| formula | symmetry | case | method | result |
|---|---|---|---|---|
| Ir19Al17Si25 | Imm2 | - | ML-r²SCAN | ρλ product along the best axis 15 ×10⁻¹⁶ Ω m² |
| monoclinic AuBaGa2Pd | C2/m | - | ML-r²SCAN | resistivity–mean free path product along the worst axis 30 ×10⁻¹⁶ Ω m² |
| monoclinic Cd2HoO9Rh3Zn | C2 | at 300 K | ML-r²SCAN | lattice thermal diffusivity 2.9 mm²/s |
| rhombohedral AlCaGeLaO6 | R3 | at 300 K | ML-r²SCAN | heat capacity at constant volume (Cv) 2.9 MJ/(m³ K) |
| rhombohedral CaLi3Mg2O12Pt3 | R3m | - | ML-r²SCAN | lattice vibrational free energy at 298 K 45 meV atom⁻¹ |
| orthorhombic Mg2N3Ta | Cmc2_1 | - | ML-r²SCAN | max. coupling kt² 18.7 % |
| cubic CrF6In3 | Fm-3m | - | ML-r2SCAN+U | Debye temperature (ΘD) 190 K |
| tetragonal AlLa3Zn2 | P4/mmm | - | ML-r²SCAN | reflection dip wavelength λ_dip 616 nm |
| orthorhombic Cs2NiP2 | Cmcm | - | ML-HSE | electronic polarizability αe 22 Å³ per formula unit |
| hexagonal CrS8W4 | P6_3/mmc | - | ML-r²SCAN | elastic stiffness C44 51 GPa |
| orthorhombic Ba3Ge3Zn2 | Immm | - | ML-r²SCAN | real relative permittivity (n² − k²) at 633 nm 10 |
| triclinic Mo3Nb2O16Pd2 | P-1 | - | ML-r2SCAN+rVV10 and r2SCAN | electron polaron stabilization energy 153 meV |
| tetragonal Ba4Nb9O18Si | I4/mmm | - | ML-r²SCAN | atomic volume 13 Å3/atom |
| monoclinic La10N2O5S2Te5 | C2/m | - | ML-r2SCAN+rVV10 | theoretical minimum κL 0.57 W/m-K |
| orthorhombic AuGd2HSe4 | Cmcm | - | ML-r²SCAN | elastic stiffness C44 16 GPa |
| rhombohedral Co2Ir5Pt3 | R32 | - | ML-r²SCAN | Q_LSP (−ε′/ε″) at 633 nm 0.6 |